These calculated values have been blurred a little, so none is exact

{"formula": "monoclinic HfO2", "sg": "P21/c", "case": "Zr on Hf's site next to a vacancy of O", "xc": "approximate HSE", "pairing energy for (Zr_{Hf}-v_{O})^{2+} from Zr_{Hf}^{0} + v_{O}^{2+} (isolated defects minus complex) [eV]": -0.1}
{"formula": "bixbyite In2O3", "case": "N atom occupying an O lattice site neighboring a Si atom occupying an In lattice site", "xc": "approximate HSE", "pairing energy for (N_{O}-Si_{In})^{4+} from N_{O}^{3+} + Si_{In}^{+} (isolated defects minus complex) [eV]": 1.22}
{"formula": "B4 ZnO", "case": "missing O atom neighboring a missing O atom", "xc": "approximate HSE", "remark": "v_O–v_O(+4) may not be converged", "pairing energy for (v_{O}-v_{O})^{4+} from v_{O}^{2+} + v_{O}^{2+} (isolated defects minus complex) [eV]": -1.4}
{"formula": "HfZrO4", "sg": "Pc", "case": "Mg on Hf's site next to W on Hf's site, an ordered alloy", "xc": "approximate HSE", "remark": "the host may rearrange around Mg_Hf(0)", "pairing energy for neutral defects (isolated defects minus complex) [eV]": 5.06}
{"formula": "anatase TiO2", "sg": "I4_1/amd", "case": "Nb atom occupying a Ti lattice site neighboring a missing Ti atom", "xc": "approximate HSE", "remark": "the host may rearrange around Nb_Ti–v_Ti(+2); the host may rearrange around v_Ti(0)", "pairing energy for (Nb_{Ti}-v_{Ti})^{2+} from Nb_{Ti}^{+} + v_{Ti}^{0} + h⁺ (isolated defects minus complex) [eV]": 0.74}
{"formula": "rutile GeO2", "sg": "P4_2/mnm", "case": "As atom occupying a Ge lattice site neighboring H in an interstitial position", "xc": "approximate HSE", "pairing energy for (As_{Ge}-H_{i})^{0} from As_{Ge}^{-} + H_{i}^{+} (isolated defects minus complex) [eV]": 0.81}
{"formula": "2H-WS2", "case": "Cl atom occupying a S lattice site neighboring a Ta atom occupying a W lattice site", "xc": "approximate HSE", "pairing energy for neutral defects (isolated defects minus complex) [eV]": 2.47}
{"formula": "monoclinic ZnGaInO4", "sg": "P2/m", "case": "Ga-on-Zn antisite neighboring a N atom occupying an O lattice site, atomically ordered alloy", "xc": "approximate HSE", "pairing energy for (Ga_{Zn}-N_{O})^{+} from Ga_{Zn}^{+} + N_{O}^{0} (isolated defects minus complex) [eV]": 0.2}
{"formula": "alpha-SnO", "sg": "P4/nmm", "case": "F on O's site next to N on O's site", "xc": "approximate HSE", "pairing energy for (F_{O}-N_{O})^{0} from F_{O}^{+} + N_{O}^{-} (isolated defects minus complex) [eV]": -0.12}
{"formula": "Ge-I", "case": "P substitutional neighboring F in an interstitial position", "xc": "approximate HSE", "pairing energy for Fermi level in the middle of the gap (isolated defects minus complex) [eV]": 0.28}
{"formula": "periclase (MgO)", "case": "B atom occupying a Mg lattice site neighboring a Ga atom occupying a Mg lattice site", "xc": "approximate HSE", "pairing energy for (B_{Mg}-Ga_{Mg})^{0} from B_{Mg}^{+} + Ga_{Mg}^{-} (isolated defects minus complex) [eV]": 1.28}
{"formula": "molybdenite (MoS2)", "sg": "P6_3/mmc", "case": "N atom occupying a S lattice site neighboring a P atom occupying a S lattice site", "xc": "approximate HSE", "pairing energy for Fermi level at the valence band maximum (isolated defects minus complex) [eV]": 0.72}
{"formula": "β-Si3N4", "case": "Si-on-N antisite neighboring H in an interstitial position", "xc": "approximate HSE", "pairing energy for (Si_{N}-H_{i})^{2+} from Si_{N}^{+} + H_{i}^{+} (isolated defects minus complex) [eV]": -0.86}
{"formula": "alpha-quartz SiO2", "case": "S atom occupying an O lattice site neighboring Cu in an interstitial position", "xc": "approximate HSE", "remark": "S_O–Cu_i(+2) is lower with its parts further apart", "pairing energy for (S_{O}-Cu_{i})^{2+} from S_{O}^{+} + Cu_{i}^{+} (isolated defects minus complex) [eV]": 0.41}
{"formula": "zincblende GaAs", "case": "N atom occupying an As lattice site neighboring a Sn atom occupying a Ga lattice site", "xc": "approximate HSE", "pairing energy for Fermi level in the middle of the gap (isolated defects minus complex) [eV]": -0.08}
{"formula": "2H-AlN", "case": "S atom occupying a N lattice site neighboring a S atom occupying a N lattice site", "xc": "approximate HSE", "pairing energy for neutral defects (isolated defects minus complex) [eV]": 0.67}
{"formula": "zincblende GaP", "sg": "F-43m", "case": "O atom occupying a P lattice site neighboring a Te atom occupying a P lattice site", "xc": "approximate HSE", "pairing energy for Fermi level at the valence band maximum (isolated defects minus complex) [eV]": -0.24}
{"formula": "beta-Ga2O3", "case": "Fe atom occupying a Ga lattice site neighboring a Mg atom occupying a Ga lattice site", "xc": "approximate HSE", "pairing energy for (Fe_{Ga}-Mg_{Ga})^{-} from Fe_{Ga}^{0} + Mg_{Ga}^{-} (isolated defects minus complex) [eV]": 0.56}
{"formula": "3C-SiC", "case": "P atom occupying a Si lattice site neighboring a missing Si atom", "xc": "approximate HSE", "remark": "P_Si–v_Si(+1) can rearrange into a lower defect; P_Si–v_Si can rearrange into a lower defect; v_Si can rearrange into a lower defect", "pairing energy for (P_{Si}-v_{Si})^{+} from P_{Si}^{+} + v_{Si}^{0} (isolated defects minus complex) [eV]": 0.55}
{"formula": "zincblende InP", "case": "Si atom occupying an In lattice site neighboring a Si atom occupying an In lattice site", "xc": "approximate HSE", "pairing energy for (Si_{In}-Si_{In})^{2+} from Si_{In}^{+} + Si_{In}^{+} (isolated defects minus complex) [eV]": -0.59}
{"formula": "θ-Al2O3", "sg": "C2/m", "case": "Hf on Al's site next to Hf on Al's site", "xc": "approximate HSE", "pairing energy for (Hf_{Al}-Hf_{Al})^{0} from Hf_{Al}^{0} + Hf_{Al}^{0} (isolated defects minus complex) [eV]": 0.78}
{"formula": "monoclinic ZrO2", "sg": "P2_1/c", "case": "missing O atom neighboring a missing O atom", "xc": "approximate HSE", "pairing energy for (v_{O}-v_{O})^{4+} from v_{O}^{2+} + v_{O}^{2+} (isolated defects minus complex) [eV]": -0.73}
{"formula": "orthorhombic Si2N2O", "sg": "Cmc2_1", "case": "missing Si atom neighboring H in an interstitial position", "xc": "approximate HSE", "remark": "v_Si(-3) may not be converged; v_Si can rearrange into a lower defect", "pairing energy for (v_{Si}-H_{i})^{2-} from v_{Si}^{3-} + H_{i}^{+} (isolated defects minus complex) [eV]": 4.18}
{"formula": "wurtzite GaN", "case": "C atom occupying a N lattice site neighboring a missing Ga atom", "xc": "approximate HSE", "remark": "C_N–v_Ga(+2) can rearrange into a lower defect; C_N–v_Ga can rearrange into a lower defect", "pairing energy for Fermi level in the middle of the gap (isolated defects minus complex) [eV]": 1.62}
{"formula": "h-BN", "sg": "P6_3/mmc", "case": "B-on-N antisite neighboring a missing N atom", "xc": "approximate HSE", "remark": "B_N–v_N(-1) has rearranged away from the named sites", "pairing energy for (B_{N}-v_{N})^{-} from B_{N}^{-} + v_{N}^{0} (isolated defects minus complex) [eV]": 1.63}
{"formula": "diamond cubic Si", "sg": "Fd-3m", "case": "B on Si's site next to Ge on Si's site", "xc": "approximate HSE", "pairing energy for neutral defects (isolated defects minus complex) [eV]": -0.05}
{"formula": "zircon (ZrSiO4)", "case": "P atom occupying a Si lattice site neighboring a missing Si atom", "xc": "approximate HSE", "remark": "the host may rearrange around P_Si–v_Si(+2); P_Si–v_Si can rearrange into a lower defect; a lower state of P_Si–v_Si(+2) may be missing; v_Si(0) can rearrange into a lower defect; the host may rearrange around v_Si(0); v_Si can rearrange into a lower defect", "pairing energy for (P_{Si}-v_{Si})^{2+} from P_{Si}^{+} + v_{Si}^{0} + h⁺ (isolated defects minus complex) [eV]": 1.31}
{"formula": "zinc-blende SiGe", "sg": "F-43m", "case": "P on Ge's site next to interstitial O, an ordered alloy", "xc": "approximate HSE", "pairing energy for neutral defects (isolated defects minus complex) [eV]": 0.44}
{"formula": "CuAu-I ordered GaInAs2", "case": "S atom occupying an As lattice site neighboring a missing As atom, atomically ordered alloy", "xc": "approximate HSE", "pairing energy for Fermi level at the conduction band minimum (isolated defects minus complex) [eV]": -0.01}
{"formula": "rhombohedral perovskite AlLaO3", "case": "N atom occupying an O lattice site neighboring H in an interstitial position", "xc": "approximate HSE", "pairing energy for neutral defects (isolated defects minus complex) [eV]": 4.84}